Machine-learning estimates, not calculations

Crystal  System  Theory  Result
corundum Al₂O₃  O-vacancy-assisted migration of O-site Te, charge state 0  surrogate DFT (r2SCAN)  migration barrier 5.14 eV
monoclinic Ga₂O₃  defect pair of Li replacing Ga and the Fe interstitial (Li(Ga)–Feᵢ)  estimated hybrid DFT (HSE06)  binding energy Eb (positive = bound) for neutral pair from neutral constituents 5.6 eV